This document contains no calculations or measurements, only machine-learned estimates of what each named method would give. Some random noise has been added.

At the ML-predicted HSE level, the total complex binding energy (summed formation energies of the neutral constituents minus that of the neutral cluster) for a vacancy whose nearest neighbours include two Te and one Bi in silicon-I is 7.34 eV.
The work of separation (relaxed separated slabs minus the joined interface, per unit area, with the impurity on its preferred side) for the ruthenium(0001)-on-quartz-type germanium dioxide (0001) interface carrying Mg at an areal density of 2.4 nm^-2 (remark: not checked against measurements), according to ML-predicted r²SCAN, is about 0.8 J m-2.
The ML-predicted HSE number for the pair binding energy (energy of the isolated neutral defects minus that of the neutral pair) of Fe on the Mo sublattice directly beside Cl substituting for S in ML molybdenum disulfide is about 1.89 eV.
With exchange and correlation described by ML-predicted HSE, the binding energy (positive if they attract) (between neutral defects) for a complex of vanadium in an interstitial position and palladium in an interstitial position in alpha-quartz silica is about 1.8 eV.
Next is Hf-terminated strontium hafnate (010) coated with nickel(111), with Zr at 0.55 monolayer coverage at the boundary (remark: this method failed a lab check: a work of adhesion's change between two substrates), where ML-predicted r²SCAN+rVV10 puts the interfacial work of separation (both surfaces relaxed, impurity retained by the one that binds it more strongly) at 2.2 J m-2.
According to ML-predicted HSE, the binding energy (neutral pair relative to its separate neutral parts, positive if bound) for the 1NN complex of Bi occupying one S site with one F atom adsorbed on the sheet in ML molybdenum disulfide equals 1.7 eV.
